Surrogate-model predictions

At the ML-estimated HSE06 level, Cl at a site normally held by Se as a nearest neighbour of Ti on the W sublattice in 2H-WSe2 (remark: shallow levels aren't counted) shows a ε(0/-1) measured down from the conduction band edge of 1.2 eV.
According to estimated HSE06, Ti substituting for Ga paired with substitutional Ti on the Ga sublattice in beta-Ga2O3 has a pair binding energy (Ti_Ga(0) + Ti_Ga(+1) → Ti_Ga–Ti_Ga(+1)) of 0.1 eV.